Machine-learning estimates, not calculations

According to ML-r2SCAN+rVV10, the YMg(100) [Pm$\bar{3}$m]/CoSi(100) [P2$_1$3] interface has a W$_{sep}$ of 3.07 J/m2.
At the ML-r2SCAN+rVV10 level, the NbP(101) [I4$_1$md]/WB(001) [I4$_1$/amd] interface shows a W$_{sep}$ of 3.49 J/m2.
According to ML-r2SCAN+rVV10, Pm-3m BaSnO3(110) on Imma Zn2SnO4(001) [spinel (100)] has a W$_{sep}$ of 1.73 J/m2.
At the ML-r2SCAN+rVV10 level, F-43m InSb(110) on Pn-3m Ag2O(110) shows a W$_{sep}$ of 1.46 J/m2.
According to ML-r2SCAN+rVV10, the Li$_2$O(111) [Fm$\bar{3}$m]/InVO$_4$(010) [Cmcm] interface has a W$_{sep}$ of 0.57 J/m2.
According to ML-r2SCAN+rVV10, the ZrB$_{12}$(111) [Fm$\bar{3}$m]/ZrMo$_2$(111) [Fd$\bar{3}$m] interface has a W$_{sep}$ of 7.46 J/m2.
At the ML-r2SCAN+rVV10 level, the Rh(111)/VN(110) interface (remark: this method has passed no lab check, and failed one on pairs that react) shows a W$_{sep}$ of 4.14 J/m2.
According to ML-r2SCAN+rVV10, I41md NbP(001) on R-3m HgIn(01-12) has a W$_{sep}$ of 2.55 J/m2.
At the ML-r2SCAN+rVV10 level, the InGaSb$_2$(100) [P$\bar{4}$m2] [zincblende (110)]/ScPtSb(110) [F$\bar{4}$3m] interface shows a W$_{sep}$ of 1.8 J/m2.
According to ML-r2SCAN+rVV10, the Cu$_3$Al(001) [Pmmn]/Y$_5$Si$_3$(10$\bar{1}$0) [P6$_3$/mcm] interface has a W$_{sep}$ of 2.82 J/m2.
According to ML-r2SCAN+rVV10, the Co(0001) [P6$_3$/mmc]/SrZnO$_2$(001) [Pnma] interface (remark: this method failed a lab check: work of separation) has a W$_{sep}$ of 1.72 J/m2.
At the ML-r2SCAN+rVV10 level, I4/mmm Pt2Si(112) on P42/mnm RuIn3(101) (remark: this method failed a lab check: work of separation) shows a W$_{sep}$ of 2.66 J/m2.